At the ML-DFT (r2SCAN) level, Cu1 Fe4 Ni3 Sc2 Si2 (I4/mcm, #140) shows an ωp,max of 3.12 eV.

At the ML-DFT (r2SCAN) level, Cu4 Hf2 O2 Sn2 Y3 (Pm, #6) shows an ωp,max of 3.12 eV.